Estimates for ideal, clean interfaces

P6/mmm TaB2(0001) on Pm-3n W(111) / ML-estimated r2SCAN+rVV10 / work of separation 5.7 J/m²
NiAs(10$\bar{1}$0) on K(110) / ML-estimated r2SCAN+rVV10 / work of separation 1.29 J/m²
Zn(10$\bar{1}$0) on rhombohedral Al$_2$O$_3$(01$\bar{1}$2) / ML-estimated r2SCAN+rVV10 (remark: this method failed a lab check: work of separation) / work of separation 0.74 J/m²
AlAs(100) on BaSrTi$_2$O$_6$(110) [perovskite (100)] / ML-estimated r2SCAN+rVV10 / work of separation 1.79 J/m²
TiAl-terminated antiperovskite-type Ti$_3$AlN(001)/Ca(001) interface / ML-estimated r2SCAN+rVV10 (remark: this method has passed no lab check, and failed one on pairs that react) / work of separation 1.48 J/m²
P63/mmc GaS(0001) on P-3m1 CaZn2As2(0001) / ML-estimated r2SCAN+rVV10 / work of separation 0.29 J/m²
Fm-3m TiC(100) on R-3m RbTmO2(0001) / ML-estimated r2SCAN+rVV10 (remark: this method failed a lab check: work of separation) / work of separation 0.29 J/m²
film of rhombohedral RbLaS2(0001) on monoclinic Ga4GeO8(001) / ML-estimated r2SCAN+rVV10 / work of separation 0.37 J/m²
I4/mmm In(110) on P63/mmc RhTe(10-11) / ML-estimated r2SCAN+rVV10 / work of separation 2 J/m²
R-3m Ba3V2O8(01-12) on R-3c RhF3(10-14) / ML-estimated r2SCAN+rVV10 / work of separation 1.45 J/m²
Fm-3m CaS(100) on P63/mmc CuScO2(11-20) / ML-estimated r2SCAN+rVV10 / work of separation 1.1 J/m²
Nb$_3$Sn(100) on ZrMo$_2$(110) / ML-estimated r2SCAN+rVV10 / work of separation 4.18 J/m²
NdZn(100) on Ag$_4$SiO$_4$(101) / ML-estimated r2SCAN+rVV10 (remark: this method failed a lab check: work of separation) / work of separation 3.4 J/m²
NiTe$_2$(0001) on MgAl$_2$C$_2$(0001) / ML-estimated r2SCAN+rVV10 (remark: this method failed a lab check: work of separation) / work of separation 0.79 J/m²
Cu$_3$Al(001) on CuS(0001) / ML-estimated r2SCAN+rVV10 / work of separation 1.71 J/m²
NbPd$_3$(112) on Ca$_3$Ti$_2$O$_7$(110) / ML-estimated r2SCAN+rVV10 (remark: this method failed a lab check: work of separation) / work of separation 1.54 J/m²
MgPd(110) on Ti$_6$O(0001) / ML-estimated r2SCAN+rVV10 / work of separation 3.28 J/m²
CuPd(110) on Ta-ended TaN(0001) (tungsten carbide structure) / ML-estimated r2SCAN+rVV10 (remark: this method has passed no lab check, and failed one on pairs that react) / work of separation 5 J/m²
Rh(100) on CrB(010) / ML-estimated r2SCAN+rVV10 / work of separation 5.33 J/m²
TiAl$_3$(101) on CaHCl(001) / ML-estimated r2SCAN+rVV10 (remark: this method failed a lab check: work of separation) / work of separation 0.29 J/m²
Nb$_4$O$_5$(100) on LiZnN(110) / ML-estimated r2SCAN+rVV10 (remark: this method failed a lab check: work of separation) / work of separation 3.72 J/m²
Pb(001) on MoSi-ended Mo3Si(001) (A15 structure) / ML-estimated r2SCAN+rVV10 (remark: this method has passed no lab check, and failed one on pairs that react) / work of separation 1.74 J/m²
PdGa(100) on BAsO$_4$(100) / ML-estimated r2SCAN+rVV10 (remark: this method failed a lab check: work of separation) / work of separation 0.53 J/m²
Sb$_2$Te(0001) on Mg(0001) / ML-estimated r2SCAN+rVV10 / work of separation 0.64 J/m²
K$_3$Sb(0001) on InGaN$_2$(100) [wurtzite (11-20)] / ML-estimated r2SCAN+rVV10 / work of separation 0.72 J/m²
Lu$_2$Sn$_2$O$_7$(110) on ScF$_3$(110) / ML-estimated r2SCAN+rVV10 / work of separation 1.07 J/m²
P-6m2 WN(0001) on P63/mmc Ti2InN(0001) / ML-estimated r2SCAN+rVV10 / work of separation 6.86 J/m²
MgAl$_2$C$_2$(0001) on SrZnO$_2$(100) / ML-estimated r2SCAN+rVV10 / work of separation 1.28 J/m²
Fd-3m LiZn(111) on P63/mcm Nb5N6(0001) / ML-estimated r2SCAN+rVV10 / work of separation 2.67 J/m²
Fe$_3$Al(100) on InGaAs$_2$(112) [zincblende (110)] / ML-estimated r2SCAN+rVV10 (remark: this method failed a lab check: work of separation) / work of separation 2.2 J/m²
TaB(001) on LuMg(100) / ML-estimated r2SCAN+rVV10 / work of separation 3.15 J/m²
LaCuOS(001) on SrN$_2$O$_6$(100) / ML-estimated r2SCAN+rVV10 / work of separation 0.48 J/m²